Machine-learning estimates for real and hypothetical materials (not first-principles results)

[ML-r2SCAN] Ag2TiIn (space group Cm): ρλ product along the best axis = 18.0 ×10⁻¹⁶ Ω m²
[ML-r2SCAN, against HSE06's band edges] RaTi4O9 (space group #59), F_{i}: min(ET − EV, EC − ET) for the deepest defect level = 1.84 eV
[ML-r2SCAN+rVV10] Sc3CdC (space group #63): E-modulus = 125 GPa
[ML-r2SCAN+rVV10] ZnPd2 (space group #164), neutral Vac_{Zn}, zinc chemical potential at its upper limit: formation energy before geometry optimization = 2.41 eV
[ML-r2SCAN] La3Zr3Pd2Pt (space group #189): stiffness coefficient c13 = 64 GPa
[ML-r2SCAN] AgMgMn22O46 (space group #2): saturation magnetic polarisation Js = 0.598 T
[ML-r2SCAN] TiNb7B2Mo2W (space group #1): D(EF) = 0.69 per eV per atom
[ML-r2SCAN] TmZrNb2VBi2 (space group I4/mmm): C_abs/V of a small sphere in water (700–1350 nm) = 4.66 μm²/μm³
[ML-r2SCAN+rVV10] Zn3P2 (space group #224): estimated lowest direct bandgap = 0.70 eV
[ML-r2SCAN] ordered NaInSe1.5S0.5 (space group #5): vl = 3.15 km/s
[ML-r2SCAN] LaCuAgAu (space group #129): 450 nm reflectance = 46.5 %
[ML-r2SCAN] La6Cu12Ge9SO2 (space group #115): lowest principal unscreened plasma frequency = 2.17 eV